Output of a DFT surrogate for possibly hypothetical materials:

1. FeN₂O₆ (#14): ML-HSE06 formation energy -0.60 eV per atom
2. Ca₁₅Cu₂Ga₂PtZn₄ (#115): ML-r2SCAN predicted band gap 0.00 eV
3. Al₄Ge₄U₃(103) surface (#71): an ML model of the study of adsorption in HSE06 (starting from r2SCAN's structures) adsorption energy of Cl by HSE06 -1.90 eV
4. Be₅Br₁₂Mg (#12): ML-r2SCAN+U+rVV10 electron effective mass 0.47 electron masses
5. InGa4Te2 (R3m), (11-20) surface: ML-r2SCAN surface energy 0.42 J/m²
6. amorphous Ta₂O₅-doped SiO₂ (9.9 mol% Ta₂O₅): ML-r2SCAN (remark: a learned potential made the glass) formation energy -2.92 eV/atom
7. Mo₃O₁₀Sr (#14), neutral molybdenum-site vacancy (V_Mo), in the molybdenum-rich limit: ML-r2SCAN formation energy 11.08 eV
8. ordered Rb₀.₅Na₀.₅BiSe₂ (#10): ML-G0W0 with spin-orbit coupling predicted band gap 1.39 eV
9. Hf₂MgN₃ (#164): ML-r2SCAN bulk modulus 224 GPa
10. GdLaNiO₆Ti (#2): ML-r2SCAN+U (remark: without LO-TO splitting) highest zone-center phonon 716 cm⁻¹
11. O₇Pb₂Ta₂ (#36): ML-r2SCAN bulk modulus 97 GPa
12. crystalline AgZr on amorphous SiO2: ML-r2SCAN (remark: a learned potential made the glass; this method failed a lab check) effective work function 3.79 eV
13. GaAs0.75P0.25/In0.75Ga0.25P on GaAs(110): ML-HSE06 + SOC (remark: this method failed a lab check) electron barrier from the first layer into the second -0.08 eV
14. GaGeLiO₆Ti (#8): ML-PBEsol (remark: without LO-TO splitting) highest zone-center phonon 784 cm⁻¹
15. LaₓBi₁₋ₓScO₃ (x = 0.5)/SrHfO₃ interface on Ba₀.₅Pb₀.₅SnO₃(001): an ML model of a dielectric-dependent hybrid + SOC (remark: this method failed a lab check) hole barrier from the first layer into the second 1.08 eV
16. Pm-3m YAg(111) on Cmc21 Al4CO4(110): ML-r2SCAN+rVV10 with HSE06 band edges (remark: this method failed a lab check) electron barrier 1.69 eV